## Sr2Ti3O8 (space group C2/m, #12), Cr_{Ti} defect
ML-HSE06 results
remark: further charges may be stable
(0/-) defect level below the bottom of the conduction band: 2.4 eV

## CsNb4Br11 (space group Pmma, #51), Te_{Br} defect
ML-r²SCAN+rVV10 with HSE06 band edges results
remark: further charges may be stable
(0/-) defect level below the bottom of the conduction band: 0.3 eV